Estimates only: a machine-learned model predicted what each named method would give, and no value below is a calculation or measurement. Some random noise has been added.

Here the binding energy (cost of moving the two defects far apart, all species neutral) for an extra Pt atom between lattice sites and Te on the O sublattice side by side in α-quartz SiO2 is given by surrogate HSE06 as 0.95 eV.
Within surrogate HSE06, the defect-pair binding energy for the Cr_i defect paired with one As atom in place of a host La atom at nearest-neighbour distance in rhombohedral LaAlO3 (remark: all defects neutral) comes to about 3.67 eV.
With the surrogate HSE06 functional, the pair binding energy (energy of the isolated neutral defects minus that of the neutral pair) for the W_Ti substitutional defect paired with the As_O substitutional defect at nearest-neighbour distance in tetragonal SrTiO3 works out to about 1.4 eV.
The neutral-state binding energy obtained with surrogate HSE06 for one Cr atom in an interstitial position with interstitial Hf as its nearest neighbour in GaP is about 1.2 eV.
At the surrogate HSE06 level, the pairwise binding energy for substitutional N on the O site and the C_In substitutional defect in adjacent positions in the bixbyite In2O3 lattice (remark: all defects neutral) is 2.46 eV.
When Ti at a site normally held by Si next to the Sr_Hf substitutional defect in HfSiO4 (I41/amd) is treated with surrogate HSE06, the neutral binding energy (referenced to the two isolated neutral defects, positive if pairing is favoured) is 0.40 eV.
Applied to a defect pair in fluorite CaF2 with an extra F atom between lattice sites next to one Ti atom in place of a host Ca atom, surrogate HSE06 gives the complex binding energy (sum of the two neutral formation energies minus that of the neutral pair) as 7.70 eV.
For a single W atom replacing Hf immediately neighbouring Pd at an interstitial site in monoclinic HfO2, surrogate HSE06 gives the pairing energy (isolated neutral defects minus neutral pair, positive if bound) as about 3.6 eV.
The complex binding energy (sum of the two neutral formation energies minus that of the neutral pair) obtained with surrogate HSE06 for the 1NN complex of an interstitial Li atom with Cd at a site normally held by Al in LaAlO3 (R-3c) is 4.6 eV.
For the pair dissociation energy (energy needed to split the neutral pair into isolated neutral defects) of the nearest-neighbour configuration of the Sb-on-C substitution and Hf on the Si sublattice in SiC (P63mc), surrogate HSE06 yields -0.2 eV.
We report the surrogate HSE06 binding energy for one Cl atom in place of a host S atom next to the vanadium interstitial in MoS2 (P63/mmc) (remark: all defects neutral) as 0.4 eV.
The binding energy (cost of moving the two defects far apart, all species neutral) for a complex of one Sb atom in place of a host As atom and the Ru interstitial at nearest-neighbour separation in AlAs (F-43m), according to surrogate HSE06, is 0.0 eV.
In the surrogate HSE06 description of the O_Se substitutional defect in the first coordination shell of the Te_Se substitutional defect in monolayer MoSe2, the defect-pair binding energy (all species neutral, positive for attraction) is 0.9 eV.
